Surrogate-model predictions for materials that may not exist:

With ML-r²SCAN, we obtain for a-ZrHfB (atomic ratio Zr:Hf:B = 77:5:18) (remark: a learned potential made the glass; the modulus is about 15% above a fully relaxed glass's) a Young's modulus E of 82 GPa.

With ML-r2SCAN+rVV10, we obtain for melt-quenched amorphous GeSiSbTe (atomic ratio Ge:Si:Sb:Te = 5:7:48:40) (remark: a learned potential made the glass) a Young's modulus E of 24.1 GPa.

With ML-r2SCAN+rVV10, we obtain for melt-quenched amorphous Ge15.9Al8Si5.9Zr4.9O65.3 (remark: a learned potential made the glass) a Young's modulus E of 75 GPa.

With ML-r2SCAN+rVV10, we obtain for melt-quenched amorphous Sn19.2Al10.5Ga6.5O63.8 (remark: a learned potential made the glass) a Young's modulus E of 141 GPa.

Calculations on melt-quenched amorphous Al–Si–Y–B–O–N (18.1 at.% Al, 12.9 at.% Si, 8.2 at.% Y, 3.9 at.% B, 28.4 at.% O and 28.4 at.% N) with ML-r2SCAN+rVV10 (remark: a learned potential made the glass) yield a Young's modulus E of 151 GPa.

With ML-r2SCAN+rVV10, we obtain for melt-quenched amorphous TaSnS (atomic ratio Ta:Sn:S = 30:22:48) (remark: a learned potential made the glass) a Young's modulus E of 55 GPa.

With ML-r2SCAN+rVV10, we obtain for melt-quenched amorphous Si18.7La12.7Ca6O62.5 (remark: a learned potential made the glass) a Young's modulus E of 75 GPa.

With ML-r2SCAN+rVV10, we obtain for melt-quenched amorphous GaInGeTe (atomic ratio Ga:In:Ge:Te = 48:11:11:30) (remark: a learned potential made the glass) a Young's modulus E of 50.8 GPa.

Calculations on amorphous Al41La35Te24 oxide with ML-r2SCAN+rVV10 (remark: a learned potential made the glass) yield a Young's modulus E of 75 GPa.

With ML-r2SCAN+rVV10, we obtain for melt-quenched amorphous ZrH (atomic ratio Zr:H = 37:63, 1.476 g/cc) (remark: a learned potential made the glass) a Young's modulus E of 82 GPa.

With ML-r²SCAN, we obtain for a-CoZrTa (atomic ratio Co:Zr:Ta = 79:17:4) (remark: a learned potential made the glass; the modulus is about 15% above a fully relaxed glass's) a Young's modulus E of 139 GPa.

Calculations on a-CuLaW (atomic ratio Cu:La:W = 70:19:11) with ML-r²SCAN (remark: a learned potential made the glass; the modulus is about 15% above a fully relaxed glass's) yield a Young's modulus E of 62 GPa.

With ML-r²SCAN, we obtain for a-FeNbZr (atomic ratio Fe:Nb:Zr = 56:27:17) (remark: a learned potential made the glass; the modulus is about 15% above a fully relaxed glass's) a Young's modulus E of 109 GPa.

Calculations on melt-quenched amorphous Ga10.3Lu10.3Hf9.2Al8.4O61.8 with ML-r2SCAN+rVV10 (remark: a learned potential made the glass) yield a Young's modulus E of 126 GPa.

With ML-r2SCAN+rVV10, we obtain for melt-quenched amorphous InGeSiSe (atomic ratio In:Ge:Si:Se = 26:37:20:17) (remark: a learned potential made the glass) a Young's modulus E of 61 GPa.

Calculations on melt-quenched amorphous NbPTeSe (atomic ratio Nb:P:Te:Se = 10:2:6:82) with ML-r2SCAN+rVV10 (remark: a learned potential made the glass) yield a Young's modulus E of 15.3 GPa.